Estimated by a model fitted to DFT

Formula, Functional, Remark, Work of separation [J/m²]
Pm-3m LaZn(100) on C2/m MnPS3(001), surrogate r²SCAN+rVV10, this method failed a lab check: work of separation, 2.06
MgO(110) with an Ir(001) overlayer, surrogate r²SCAN+rVV10, this method failed a lab check: a work of adhesion's change between two substrates, 2.12